A machine-learned model estimated all of the following values to approximate the stated functional; they are not calculations or measurements. Some random noise has been added.

Next is an extra Fe atom between lattice sites next to an interstitial Zr atom in SiGe, ordered as zinc blende (the real alloy is random), where surrogate HSE06 puts the binding energy (separated minus paired, all defects neutral) at 1.4 eV.
Estimated neutral-pair binding energy for a monovacancy in Si after capturing one W atom in an interstitial position (surrogate HSE06): 3.01 eV.
Within surrogate HSE06, the neutral binding energy (referenced to the two isolated neutral defects, positive if pairing is favoured) for H occupying one Ge site in the first coordination shell of one Na atom in place of a host Si atom in SiGe comes to 2.6 eV.
Result for Al at an interstitial site adjacent to a single Pt atom replacing Ge in SiGe (F-43m) (remark: all defects neutral), surrogate HSE06 level, defect-pair binding energy: 1.9 eV.
[surrogate HSE06] The cumulative binding energy for a vacancy with one In and one Sn on neighbouring lattice sites in silicon (remark: all defects neutral) is 2.9 eV.
Using surrogate HSE06, we find that the pair binding energy (energy of the isolated neutral defects minus that of the neutral pair) for a complex of a single Pt atom replacing Si and Sb occupying one Ge site at nearest-neighbour separation in SiGe is 1.2 eV.
With exchange and correlation described by surrogate HSE06, the binding energy (cost of moving the two defects far apart, all species neutral) for a complex of an interstitial Pd atom and a single Pd atom replacing Si at nearest-neighbour separation in SiGe (F-43m) is about 1.80 eV.
Within the surrogate HSE06 approximation, the association energy (energy released on pairing, with all species neutral) for a single S atom replacing Ge and Sb substituting for Ge on neighbouring sites in SiGe, ordered as zinc blende (the real alloy is random) takes the value 0.2 eV.
Surrogate HSE06 binding energy (drop in energy from two distant neutral defects to one neutral pair) for silicon containing interstitial Mn and an interstitial Ag atom as nearest neighbours: 0.3 eV.
The surrogate HSE06 functional places the pair binding energy (energy of the isolated neutral defects minus that of the neutral pair) for the first-neighbour pair formed by Li on the Si sublattice and one S atom in an interstitial position in SiGe, ordered as zinc blende (the real alloy is random) at about 2.37 eV.
Applied to the first-neighbour pair formed by the Ag_Si substitutional defect and the S interstitial in silicon, surrogate HSE06 gives the neutral-pair binding energy (positive when the pair is more stable than its separate neutral parts) as 1.65 eV.
Going by surrogate HSE06, the association energy (energy released on pairing, with all species neutral) for a defect pair in silicon with the Cr_i defect next to Pt on a host lattice site should be 1.97 eV.
We consider the defect in germanium made by adding Cu at an interstitial site to a vacancy decorated with four Ga on adjacent substitutional sites, for which the surrogate HSE06 interstitial detachment energy (cost of moving the added interstitial far from the cluster, all species neutral) is about 2.42 eV.
